Output of a DFT surrogate for possibly hypothetical materials.

The (201) surface of Ba2La2O5 [Pbam] was studied in ML-r2SCAN meta-GGA, where its surface energy γ equals 0.71 J/m².